Estimates for ideal, clean interfaces

We ran estimated r2SCAN+rVV10 on ScPt3 (100) deposited on Hf3Ge2 (111) and found that its W_sep is 4.6 J m⁻². When rhodium (110) deposited on tantalum tetratelluride (100) is calculated with estimated r2SCAN+rVV10, the W_sep is 2.3 J m⁻². We ran estimated r2SCAN+rVV10 on beryllium oxide (10-10) deposited on calcium hydride bromide (001) and found that its W_sep is 0.3 J m⁻². We ran estimated r2SCAN+rVV10 on Zr2Ni (101) deposited on barium bismuthate (111) (remark: this method failed a lab check: work of separation) and found that its W_sep is 4.2 J m⁻². We ran estimated r2SCAN+rVV10 on Zr(0001) on Mo-ended Mo2B(001) (CuAl2 structure) (remark: this method has passed no lab check, and failed one on pairs that react) and found that its W_sep is 4.6 J m⁻². We ran estimated r2SCAN+rVV10 on copper dialuminide (101) deposited on Ca4Sb2O (001) (remark: this method failed a lab check: work of separation) and found that its W_sep is 1 J m⁻². We ran estimated r2SCAN+rVV10 on CuAu3 (110) deposited on YNiSb (110) (remark: this method failed a lab check: work of separation) and found that its W_sep is 2.3 J m⁻². When Pt2B (0001) deposited on calcium metaantimonate (11-20) is calculated with estimated r2SCAN+rVV10 (remark: this method failed a lab check: work of separation), the W_sep is 2.3 J m⁻². We ran estimated r2SCAN+rVV10 on V2GaC (0001) deposited on CuPN2 (110) (remark: this method failed a lab check: work of separation) and found that its W_sep is 4 J m⁻². When cadmium telluride (110) deposited on RbDyO2 (10-11) is calculated with estimated r2SCAN+rVV10, the W_sep is 0.7 J m⁻². When Fd-3m LaNi2(110) on P63/mmc MnBi(10-10) is calculated with estimated r2SCAN+rVV10, the W_sep is 2 J m⁻². We ran estimated r2SCAN+rVV10 on tetragonal barium titanate (100) deposited on lithium hydride (100) and found that its W_sep is 1.6 J m⁻². We ran estimated r2SCAN+rVV10 on YGa2 (10-11) deposited on SrAg5 (11-21) and found that its W_sep is 1.9 J m⁻². We ran estimated r2SCAN+rVV10 on CaAg (111) deposited on tin dioxide (101) (remark: this method failed a lab check: work of separation) and found that its W_sep is 2.8 J m⁻². When Pnnm In4Te3(010) on F-43m BP(110) is calculated with estimated r2SCAN+rVV10, the W_sep is 0.7 J m⁻². When I4/mmm ZrH2(101) on Fm-3m Ir2P(111) is calculated with estimated r2SCAN+rVV10, the W_sep is 3.1 J m⁻². When nickel carbide (11-23) deposited on HfSiS (001) is calculated with estimated r2SCAN+rVV10, the W_sep is 1.7 J m⁻². When lithium peroxide (11-20) deposited on CuPN2 (101) is calculated with estimated r2SCAN+rVV10, the W_sep is 1.4 J m⁻². We ran estimated r2SCAN+rVV10 on nickel arsenide (10-10) deposited on manganese sulfide (100) (remark: this method failed a lab check: work of separation) and found that its W_sep is 0.7 J m⁻². We ran estimated r2SCAN+rVV10 on La(111) on TiSi-ended Ti5Si3(0001) (Mn5Si3 structure) (remark: this method has passed no lab check, and failed one on pairs that react) and found that its W_sep is 2.6 J m⁻². When R-3m Ti8C5(01-12) on P63/mmc Sm(0001) is calculated with estimated r2SCAN+rVV10, the W_sep is 2.6 J m⁻². When niobium tetratelluride (100) deposited on CaIr2P2 (10-10) is calculated with estimated r2SCAN+rVV10 (remark: this method failed a lab check: work of separation), the W_sep is 1.3 J m⁻². We ran estimated r2SCAN+rVV10 on holmium (10-10) deposited on lithium chloride (100) (remark: this method failed a lab check: work of separation) and found that its W_sep is 0.5 J m⁻². We ran estimated r2SCAN+rVV10 on titanium hydride (112) deposited on LaMg3 (110) and found that its W_sep is 2.1 J m⁻².